Properties predicted by machine learning for known or invented materials (not first-principles results).

[ML-r2SCAN with HSE06's shift] non-crystalline Zn–Sn–Ga–O (18.5 at.% Zn, 17.7 at.% Sn, 4 at.% Ga and 59.8 at.% O) (remark: a learned potential made the glass; this method failed a lab check): estimated Tauc gap = 2.26 eV
[ML-r2SCAN with HSE06's shift] non-crystalline Sc–O–N (45.5 at.% Sc, 27.3 at.% O and 27.3 at.% N) (remark: a learned potential made the glass; this method failed a lab check): estimated Tauc gap = 3.20 eV
[ML-r2SCAN with HSE06's shift] amorphous Ni96B4 oxynitride with 59% N (remark: a learned potential made the glass; this method failed a lab check): estimated Tauc gap = 2.76 eV
[ML-r2SCAN with HSE06's shift] non-crystalline K–Hf–O (48.3 at.% K, 9.2 at.% Hf and 42.5 at.% O) (remark: a learned potential made the glass; this method failed a lab check): estimated Tauc gap = 3.40 eV
[ML-r2SCAN with HSE06's shift] amorphous As33Al13Se54 (remark: a learned potential made the glass; this method failed a lab check): estimated Tauc gap = 1.60 eV
[ML-r2SCAN with HSE06's shift] non-crystalline Te–Bi–O (26.7 at.% Te, 8 at.% Bi and 65.3 at.% O) (remark: a learned potential made the glass; this method failed a lab check): estimated Tauc gap = 3.58 eV
[ML-r2SCAN with HSE06's shift] non-crystalline GeAsTeSe (atomic ratio Ge:As:Te:Se = 12:4:15:69) (remark: a learned potential made the glass; this method failed a lab check): estimated Tauc gap = 1.29 eV
[ML-r2SCAN with HSE06's shift] amorphous W51Cr36Al13 oxynitride with 23% N (remark: a learned potential made the glass; this method failed a lab check): estimated Tauc gap = 3.51 eV
[ML-r2SCAN with HSE06's shift] non-crystalline GeTeSe (atomic ratio Ge:Te:Se = 7:45:48) (remark: a learned potential made the glass; this method failed a lab check): estimated Tauc gap = 0.80 eV
[ML-r2SCAN with HSE06's shift] non-crystalline Si–B–La–O (29.6 at.% Si, 2.7 at.% B, 1.7 at.% La and 65.9 at.% O) (remark: a learned potential made the glass; this method failed a lab check): estimated Tauc gap = 7.04 eV
[ML-r2SCAN with HSE06's shift] non-crystalline Al–Si–Zr–O–N (31.5 at.% Al, 4.7 at.% Si, 3.2 at.% Zr, 55.8 at.% O and 4.8 at.% N) (remark: a learned potential made the glass; this method failed a lab check): estimated Tauc gap = 5.19 eV
[ML-r2SCAN with HSE06's shift] amorphous Zr61Ti22La17 oxide (remark: a learned potential made the glass; this method failed a lab check): estimated Tauc gap = 4.52 eV
[ML-r2SCAN with HSE06's shift] amorphous In78B22 oxynitride with 50% N (remark: a learned potential made the glass; this method failed a lab check): estimated Tauc gap = 1.87 eV
[ML-r2SCAN with HSE06's shift] non-crystalline Al–Si–P–O (14.1 at.% Al, 12 at.% Si, 8.2 at.% P and 65.7 at.% O) (remark: a learned potential made the glass; this method failed a lab check): estimated Tauc gap = 6.92 eV
[ML-r2SCAN with HSE06's shift] non-crystalline Ta–Sr–O–N (29.64 at.% Ta, 0.92 at.% Sr, 58.34 at.% O and 11.11 at.% N) (remark: a learned potential made the glass; this method failed a lab check): estimated Tauc gap = 3.82 eV
[ML-r2SCAN with HSE06's shift] non-crystalline Zr–Si–O–N (18.8 at.% Zr, 15.4 at.% Si, 60.5 at.% O and 5.3 at.% N) (remark: a learned potential made the glass; this method failed a lab check): estimated Tauc gap = 4.64 eV
[ML-r2SCAN with HSE06's shift] non-crystalline Ti–Hf–Lu–O (16.9 at.% Ti, 10.4 at.% Hf, 7.3 at.% Lu and 65.5 at.% O) (remark: a learned potential made the glass; this method failed a lab check): estimated Tauc gap = 4.26 eV
[ML-r2SCAN with HSE06's shift] amorphous Hf63Zr25Ni12 oxide (remark: a learned potential made the glass; this method failed a lab check): estimated Tauc gap = 4.91 eV
[ML-r2SCAN with HSE06's shift] non-crystalline CaAsSe (atomic ratio Ca:As:Se = 29:28:43) (remark: a learned potential made the glass; this method failed a lab check): estimated Tauc gap = 2.02 eV
[ML-r2SCAN with HSE06's shift] non-crystalline Ca–In–B–O–N (21.2 at.% Ca, 20.3 at.% In, 4.6 at.% B, 44.1 at.% O and 9.7 at.% N) (remark: a learned potential made the glass; this method failed a lab check): estimated Tauc gap = 2.65 eV
[ML-r2SCAN with HSE06's shift] non-crystalline Ta–Hf–Zr–Sr–O (14.1 at.% Ta, 7.9 at.% Hf, 5.6 at.% Zr, 5.2 at.% Sr and 67.3 at.% O) (remark: a learned potential made the glass; this method failed a lab check): estimated Tauc gap = 4.94 eV
[ML-r2SCAN with HSE06's shift] amorphous In40W28Ge25Zn7 oxide (remark: a learned potential made the glass; this method failed a lab check): estimated Tauc gap = 3.94 eV
[ML-r2SCAN with HSE06's shift] non-crystalline GeAsSe (atomic ratio Ge:As:Se = 48:25:27) (remark: a learned potential made the glass; this method failed a lab check): estimated Tauc gap = 0.58 eV
[ML-r2SCAN with HSE06's shift] non-crystalline AgSbTeSe (atomic ratio Ag:Sb:Te:Se = 11:40:16:33) (remark: a learned potential made the glass; this method failed a lab check): estimated Tauc gap = 0.75 eV
[ML-r2SCAN with HSE06's shift] amorphous Si78La14Ti8 oxide (remark: a learned potential made the glass; this method failed a lab check): estimated Tauc gap = 4.96 eV
[ML-r2SCAN with HSE06's shift] non-crystalline Ta–Al–Mg–O (19 at.% Ta, 10 at.% Al, 4.3 at.% Mg and 66.7 at.% O) (remark: a learned potential made the glass; this method failed a lab check): estimated Tauc gap = 4.87 eV
[ML-r2SCAN with HSE06's shift] non-crystalline SiTeS (atomic ratio Si:Te:S = 4:42:54) (remark: a learned potential made the glass; this method failed a lab check): estimated Tauc gap = 0.84 eV
[ML-r2SCAN with HSE06's shift] amorphous In67W17Sn10Ga6 oxide (remark: a learned potential made the glass; this method failed a lab check): estimated Tauc gap = 3.16 eV
[ML-r2SCAN with HSE06's shift] non-crystalline Al–W–O–N (21 at.% Al, 15.2 at.% W, 37 at.% O and 26.8 at.% N) (remark: a learned potential made the glass; this method failed a lab check): estimated Tauc gap = 3.41 eV
[ML-r2SCAN with HSE06's shift] amorphous W53Ti25Hf22 oxide (remark: a learned potential made the glass; this method failed a lab check): estimated Tauc gap = 4.10 eV
[ML-r2SCAN with HSE06's shift] non-crystalline La–Zr–Al–O (21.6 at.% La, 10.2 at.% Zr, 6.1 at.% Al and 62 at.% O) (remark: a learned potential made the glass; this method failed a lab check): estimated Tauc gap = 5.29 eV
[ML-r2SCAN with HSE06's shift] amorphous B66Zr22Si12 oxynitride with 19% N (remark: a learned potential made the glass; this method failed a lab check): estimated Tauc gap = 4.57 eV